Estimates, from a fitted model

Columns: ML-estimated thermal conductivity k [W m⁻¹ K⁻¹]; ML-estimated characteristic Debye temperature [kelvin]
NaTlS = 0.89 157
CdBiPbS₃F = 0.68 200
K₂Ba₃B₂SeS₆ = 0.82 203
CeNaO₈Sn₆ = 1.87 250
AlHgS = 9.0 165
YbZn₂Ir₂ (P-3m1, no. 164) = 24.3 225
SrSnS₂ = 1.36 240
Ba(AgO)₂ = 1.11 202
SrZnSn₂O₆ = 3.15 433
Te2Pb = 0.92 152
Ca8Sn3Ge (Fm-3m) = 0.99 272
YOsP = 10.4 334
BaBeY₂O₅ = 2.41 474
Cu3Si = 84 394
Ag₀.₁S₀.₉ = 1.35 187
CaMg₁.₉Ce₀.₁Ni₉ = 26.1 392
BaAg₈As₄ = 5.5 193
RbYW₂O₈ = 2.81 315
Sc0.85BYb0.15O3 = 9.2 625
LiY₀.₆₆Lu₀.₃₄F₄ = 4.31 399
SrF₃ = 2.00 319
Cu0.1Ag0.9SbSe2 = 0.448 176
rubidium hydrogen selenide = 1.49 146
La6OsAuI12 = 0.54 126